Rough figures, taken from calculations and perturbed at random

formula  space group  system  method  remark  result
Sc2O3  Ia-3  Ag migration by the interstitial mechanism, bixbyite, charge +1  approximate r2SCAN  -  migration barrier (in all three dimensions) 0.87 eV
θ-Al2O3  -  interstitial Si carrying total charge +4  approximate r2SCAN  In r2SCAN a form with the displaced host atom further from the guest, or the host further rearranged, lies up to 0.2 eV below the lowest compact form  migration barrier (along [0 1 0]) 1.17 eV
SnO2  P42/mnm  Mo interstitial in the +3 charge state, rutile, unpaired electrons: 3  approximate HSE06  At the lowest form or the saddle a carrier is only weakly bound, and spreads over much of the supercell; If the spin changes on the way, to 1 unpaired electrons, the barrier in r2SCAN could be as low as 1.38 eV; If the spin changes on the way, to 1 unpaired electrons, the barrier in HSE06 could be as low as 1.51 eV  hopping barrier for long-range diffusion (along [1 0 0]) 1.54 eV
Si3N4  P63/m  He in interstitial configuration in charge state 0, β-phase  approximate r2SCAN  -  energy barrier for diffusion (excluding formation) (along [0 0 1]) 0.12 eV
ZnTe  -  interstitial Ge in the 0 charge state, zinc-blende  approximate r2SCAN  The lowest form's or the saddle's largest moves, in the smaller cell and then in HSE06, add up to over 0.8 Å, so HSE06's value is less sure  migration barrier (in all three dimensions) 0.28 eV
SiC  P63mc  -2 state of Si-site P with an adjacent Si vacancy, 4H, unpaired electrons: 1  approximate r2SCAN  -  rate-limiting migration barrier (within the (0 0 1) plane) 3.54 eV
ZnSe  F-43m  interstitially diffusing Cr carrying total charge +1, zinc-blende, unpaired electrons: 5  approximate HSE06  -  migration barrier (in all three dimensions) 0.56 eV
GeO2  -  P on interstitial sites in the +5 charge state, rutile  approximate HSE06  r2SCAN's barrier changed by +0.40 eV from the smaller supercell to the larger, so it may not be converged in the cell's size  kinetic barrier to long-range diffusion (along [0 0 1]) 1.62 eV
WSe2  -  +1 state of Cl(Se) diffusing via V(Se), bulk 2H  approximate HSE06  -  migration barrier (within the (0 0 1) plane) 3.09 eV
GaP  F-43m  -1 state of diffusing Br interstitials, zinc-blende  approximate HSE06  The lowest form's or the saddle's largest moves, in the smaller cell and then in HSE06, add up to over 0.8 Å, so HSE06's value is less sure  migration barrier (in all three dimensions) 1.38 eV
BAs  F-43m  hafnium hopping via vacancies, zinc-blende, on B's site, paired with a vacancy of B, charge -2  approximate r2SCAN  In r2SCAN the search met a form with two or more host atoms on other elements' sites, 1.5 eV under the path's top; In r2SCAN, at the lowest form, the triplet lies only +0.37 eV from the closed shell before it relaxes, and it has a path only in the smaller cell  migration barrier (in all three dimensions) 3.34 eV
Ge  Fd-3m  Na(i) [+1], diamond-cubic  approximate r2SCAN  -  migration barrier (in all three dimensions) 0.79 eV